ML estimates for possibly hypothetical materials:

We ran ML-r2SCAN+rVV10 on triclinic Ba2SrCaI8 [P-1] and found that its conduction-band effective mass is 0.9 m_e.
When a HfOs/AlSb(001) Schottky junction is calculated with ML-r²SCAN, the areal energy density of the interface is 1.0 J m⁻².
We ran ML-r2SCAN+rVV10 with HSE06 band edges on P42/mmc PtS(110) on Fm-3m LiF(100) and found that its valence-band offset (PtS minus LiF) is 4.7 eV.
We ran ML-HSE06, on the structure from r2SCAN on orthorhombic Mn2LaPaO6 [Cmcm] and found that its electronic contribution to the dielectric constant is 4.4.
When a Lu antisite on the Nb site in tetragonal LuNbO4 (lutetium orthoniobate) [I41/a] (at the chemical potential limit most favorable to the defect) is calculated with ML-r2SCAN with HSE06 band edges (remark: further charges may be stable), the defect formation energy at mid-gap is -0.2 eV.
We ran ML-r²SCAN on orthorhombic Ca4HfZrH16 [Pmm2] and found that its hole mass is 1.1 m_e.
When amorphous Zr71Mo29 oxide is calculated with ML-r2SCAN+rVV10 (remark: a learned potential made the glass), the density is 5.5 g/cc.
We ran ML-r2SCAN+rVV10 on BaRhB [Pm-3m] and found that its Drude plasma energy ħΩ_p is 2.1 eV.
When Ti5Si3 on ZnO(0001) is calculated with ML-r2SCAN with HSE06 band edges (remark: this method failed a lab check), the n-type Schottky barrier is -0.8 eV.
We ran ML-HSE06 on cubic Zn4O3Se [P-43m] and found that its E_form is -1.3 eV/atom.
When LaHfMg6TaN8 [P2/m] is calculated with ML-r²SCAN, the mean κ_lat at 300 K with no phonon–isotope scattering (r2SCAN phonon BTE) is 4 W/mK.
We ran ML-r²SCAN on monoclinic CeSbO4F [C2/m] and found that its conduction-band effective mass is 47 m_e.
We ran ML-r2SCAN+rVV10 with HSE06 band edges on an Al antisite on the In site in orthorhombic Ca2InAlSe5 [Cmc21] (at the chemical potential limit most favorable to the defect) (remark: further charges may be stable) and found that its defect formation energy at mid-gap is 0.2 eV.
We ran ML-r2SCAN+rVV10 on Cu2GeTe3(121) (Imm2)/Li2S(111) (Fm-3m) (remark: this method failed a lab check) and found that its work of interfacial separation is 0.3 J m⁻².
We ran ML-r2SCAN+rVV10 on 1L-HfSe2/Os(10-10) and found that its unrelaxed work of separation W_sep is 1.4 J m⁻².
When tetragonal CaMnCoSi2 [I-4m2] is calculated with ML-r²SCAN, the estimated band gap Eg is 0.0 eV.